BaSr2Al3Fe3Sn6 in I4mm by ML-DFT-r2SCAN => resistivity ρ at 300 K 62 μΩ-cm
RhPd8 in I4/mmm by ML-DFT-PBEsol => resistivity ρ at 300 K 7.2 μΩ-cm
GaN<sub>2</sub>Ti in I4<sub>1</sub>/amd, tetragonal by ML-PBEsol+SOC => resistivity ρ at 300 K 24.3 μΩ-cm
Co<sub>2</sub>B (dicobalt boride) in I4/mcm, tetragonal by ML-DFT-PBEsol => resistivity ρ at 300 K 15.4 μΩ-cm